crystal & space group & functional & largest phonon band gap [cm⁻¹] \\
\hline
molybdenum nickel sulfide Mo₄Ni₂S & Fd-3m, No. 227 & ML-r2SCAN & 48 \\
strontium calcium sulfide Sr₂CaS₃ & P-3m1, No. 164 & ML-r2SCAN+rVV10 & 1 \\
Er3CuGeS7 & P63 & ML-r2SCAN & 51 \\
DySBr & Pmmn & ML-r2SCAN+rVV10 & 30 \\
Ba3Te2Se & P-3m1 & ML-r2SCAN+rVV10 & 0 \\
Nd2MgTe4 & C2/m & ML-r2SCAN+rVV10 & 11 \\
As4H10CdCl4F6I2 & C2/c & ML-r2SCAN+rVV10 & 1569 \\
Ba2FeB6O12 & R-3 & ML-r2SCAN+U & 186 \\